Zn₀.₁₂₅Mg₀.₈₇₅S₀.₃₁₂₅Se₀.₆₈₇₅/In₀.₇₅Al₀.₁₈₇₅Ga₀.₀₆₂₅As grown on InAs(110) by ML-HSE06 with spin–orbit coupling (remark: this method failed a lab check) => conduction-band offset (In₀.₇₅Al₀.₁₈₇₅Ga₀.₀₆₂₅As minus Zn₀.₁₂₅Mg₀.₈₇₅S₀.₃₁₂₅Se₀.₆₈₇₅) -0.84 eV
Te₀.₆₇As₀.₂₃Sb₀.₁ glass by ML-r²SCAN+D3 (remark: a learned potential made the glass) => predicted Eg excluding tail states 0.91 eV
P42/n Nb3Si(100) on P63/mmc MoTe2(0001) by ML-r²SCAN+rVV10 (remark: this method failed a lab check) => work per unit area to separate the interface into two free surfaces 1.37 J/m2
SiGe(110) [F4̄3m] deposited on SrZrO₃(100) [Pbam] by ML-r²SCAN+rVV10 with HSE06 band edges => valence-band offset (SiGe minus SrZrO₃) 3.95 eV
Pd₅Si₃ (Pbam), (031) face by ML-r2SCAN => surface energy 1.23 J/m2
LiN₂Nb (R3̄m), (0001) face by ML-r²SCAN+rVV10 => ionization potential (IP) 3.39 eV
La₃In/α-Ga₂O₃(112̄0) stack by ML-r2SCAN => specific interface energy γi -5.92 J/m2
As₃Sn₄ (R3̄m), neutral arsenic vacancy, As-rich chemical potentials by ML-r²SCAN+rVV10 => energy of formation 1.24 eV
B₆GeO₁₈Sr₇ (P3m1) by ML-HSE06 => ε_inf 2.78
S₀.₅₇Al₀.₂₃Ta₀.₂ glass by ML-r²SCAN+rVV10 (remark: a learned potential made the glass) => E 69 GPa
InGaP (87.5% In)/AlAs grown on GaAs(001) by ML-HSE06 with spin–orbit coupling (remark: this method failed a lab check) => valence-band offset (In₀.₈₇₅Ga₀.₁₂₅P minus AlAs) 0.21 eV
Cu₂FO₄P (C2/c), Fᵢ diffusion, ion charge: -1, path: the easiest by ML-r²SCAN on a learned potential's paths => migration energy ΔEm 0.03 eV
GaPO₄ (gallium phosphate) (P3₁21), nitrogen replacing oxygen by ML-HSE06 (remark: further charges may be stable) => (0/−1) level relative to the valence band maximum 3.32 eV
Ba₈CuN₂ (C2/m) by ML-r²SCAN+rVV10, quasi-harmonic to first order => average linear CTE at room temperature (r2SCAN) 19.0 10⁻⁶/K
C₁₀H₁₀INO₃ (Cc) by ML-r²SCAN+rVV10 => electron band mass 7.1 m_e
amorphous Si71Mg24Ba5 oxynitride with 44% N by ML-r2SCAN (remark: a learned potential made the glass) => zero-frequency dielectric constant 8.2
AsCs₅P₄S₁₅Sn (P1̄) by ML-HSE06 => predicted band gap 2.85 eV
alpha-strontium metatantalate, strontium vacancy diffusion, ion charge: 2, path: the easiest by ML-r²SCAN on a learned potential's paths => migration energy ΔEm 3.52 eV
Nb₃Te₂ (Cmcm) by ML-PBEsol with spin–orbit coupling => electrical resistivity at 300 K 57 μΩ·cm
F₆LiMg (Pm) by ML-r2SCAN => ε_inf 2.64
Zr(0001) in contact with LaB₆(111) (calcium hexaboride type) by ML-r²SCAN+rVV10 (remark: this method failed a lab check) => reversible work per unit area to separate the interface into two free surfaces 3.18 J/m2
Mo₂N(001) [I4₁/amd] on a BaSe(100) [Fm3̄m] substrate by ML-r²SCAN+rVV10 with HSE06 band edges (remark: this method failed a lab check) => ΦBn 0.27 eV
B₃CrRe₂Si₂ (P2/m) by ML-r²SCAN+rVV10 => predicted band gap 0.00 eV
Co₂O₁₃Sn₂Ti₃ (P31m) by ML-r2SCAN => shear modulus 83 GPa